{"compound": "AlGaP (Al content 12.5%)/AlAsP (P content 31.25%) heterostructure, strained to GaAs (001)", "method": "ML-HSE06 + spin-orbit coupling", "remark": "this method failed a lab check", "conduction band offset E_c(AlAs0.6875P0.3125) − E_c(Al0.125Ga0.875P) [eV]": -0.05}
{"compound": "SiGe (Ge content 25%)/SiGe (Ge content 75%) heterostructure, strained to Si0.25Ge0.75 (110)", "method": "ML-HSE06 + spin-orbit coupling", "remark": "this method failed a lab check", "conduction band offset E_c(Si0.25Ge0.75) − E_c(Si0.75Ge0.25) [eV]": 0.31}
{"compound": "In0.3125Al0.375Ga0.3125As/InAs0.25P0.75 on GaAs(110)", "method": "ML-HSE06 + spin-orbit coupling", "remark": "this method failed a lab check", "conduction band offset E_c(InAs0.25P0.75) − E_c(In0.3125Al0.375Ga0.3125As) [eV]": -0.33}
{"compound": "Al0.625Ga0.375As0.5625P0.4375/InAlP (In content 12.5%) heterostructure, strained to AlAs0.125P0.875 (001)", "method": "ML-HSE06 + spin-orbit coupling", "remark": "this method failed a lab check", "conduction band offset E_c(In0.125Al0.875P) − E_c(Al0.625Ga0.375As0.5625P0.4375) [eV]": -0.22}
{"compound": "In0.875Ga0.125As0.4375P0.5625/CdSe heterostructure, strained to InP (001)", "method": "ML-HSE06 + spin-orbit coupling", "remark": "this method failed a lab check", "conduction band offset E_c(CdSe) − E_c(In0.875Ga0.125As0.4375P0.5625) [eV]": -0.13}
{"compound": "In0.5Ga0.5As/In0.1875Ga0.8125As on GaAs(001)", "method": "ML-HSE06 + spin-orbit coupling", "remark": "this method failed a lab check", "conduction band offset E_c(In0.1875Ga0.8125As) − E_c(In0.5Ga0.5As) [eV]": 0.16}
{"compound": "GaSb/In0.9375Ga0.0625As0.8125Sb0.1875 heterostructure, strained to Zn0.9375Mg0.0625Te (110)", "method": "ML-HSE06 + spin-orbit coupling", "remark": "this method failed a lab check", "conduction band offset E_c(In0.9375Ga0.0625As0.8125Sb0.1875) − E_c(GaSb) [eV]": -0.90}
{"compound": "In0.375Ga0.625N/In0.25Al0.3125Ga0.4375N on GaN(0001)", "method": "ML-HSE06 + spin-orbit coupling", "remark": "this method failed a lab check", "conduction band offset E_c(In0.25Al0.3125Ga0.4375N) − E_c(In0.375Ga0.625N) [eV]": 0.65}
{"compound": "GaP/In0.1875Al0.8125P on Si0.5Ge0.5(001)", "method": "ML-HSE06 + spin-orbit coupling", "remark": "this method failed a lab check", "conduction band offset E_c(In0.1875Al0.8125P) − E_c(GaP) [eV]": -0.20}
{"compound": "Al0.25Ga0.75As0.0625P0.625Sb0.3125/Zn0.8125Mg0.1875S0.375Se0.625 heterostructure, strained to GaAs (110)", "method": "ML-HSE06 + spin-orbit coupling", "remark": "this method failed a lab check", "conduction band offset E_c(Zn0.8125Mg0.1875S0.375Se0.625) − E_c(Al0.25Ga0.75As0.0625P0.625Sb0.3125) [eV]": -0.22}
{"compound": "AlGaP (Al content 68.75%)/AlGaAs (Al content 43.75%) heterostructure, strained to GaAs (110)", "method": "ML-HSE06 + spin-orbit coupling", "remark": "this method failed a lab check", "conduction band offset E_c(Al0.4375Ga0.5625As) − E_c(Al0.6875Ga0.3125P) [eV]": 0.42}
{"compound": "Al0.875Ga0.125As0.875Sb0.125/AlGaAs (Al content 25%) heterostructure, strained to GaAs (001)", "method": "ML-HSE06 + spin-orbit coupling", "remark": "this method failed a lab check", "conduction band offset E_c(Al0.25Ga0.75As) − E_c(Al0.875Ga0.125As0.875Sb0.125) [eV]": 0.08}